Machine-learning estimates, not calculations

crystal  method  remark  interface separation energy [J/m^2]
PtIn2(111) on a rhombohedral LaAlO3(01-12) substrate  ML-estimated r2SCAN+rVV10  this method failed a lab check: work of separation  1.12
Zr3Te(101) on a Mg(0001) substrate  ML-estimated r2SCAN+rVV10  -  1.59
α-W(111) on a Dy(10-10) substrate  ML-estimated r2SCAN+rVV10  -  3.65
Pmn21 TaIrTe4(001) on R32 Ni3Se2(01-12)  ML-estimated r2SCAN+rVV10  -  0.29
wurtzite CuI(10-10) on a Bi2Se3(0001) substrate  ML-estimated r2SCAN+rVV10  -  0.33
PdGe(011) on a Ho2O2Se(01-11) substrate  ML-estimated r2SCAN+rVV10  this method failed a lab check: work of separation  0.92
LiZn(100) on a TiRu(100) substrate  ML-estimated r2SCAN+rVV10  -  3.82
Sb(01-15) on a BaMg2Bi2(0001) substrate  ML-estimated r2SCAN+rVV10  this method failed a lab check: work of separation  0.5